Output of a DFT surrogate for materials that may not exist

According to ML-r2SCAN+U and HSE06, Sr6Al2P3N3 in P6_3/m has a total infrared intensity of 10294 km/mol. According to ML-r2SCAN, Tl2Ir2O4 in P2_1/c has a total infrared intensity of 2209 km/mol. At the ML-r2SCAN+U and HSE06 level, Mn(NO3)2 in Pa-3 shows a total infrared intensity of 4915 km/mol. At the ML-r2SCAN level, HgZn4Se5 in C2 shows a total infrared intensity of 1740 km/mol. At the ML-r2SCAN level, RbGaH2 in Cmcm shows a total infrared intensity of 3805 km/mol. At the ML-r2SCAN level, MgSe2 in C2/m shows a total infrared intensity of 759 km/mol. At the ML-r2SCAN+U and HSE06 level, Gd3CoO6 in Cmc2_1 shows a total infrared intensity of 7954 km/mol. At the ML-r2SCAN+U and HSE06 level, HfVO4 in P42/mnm shows a total infrared intensity of 11187 km/mol.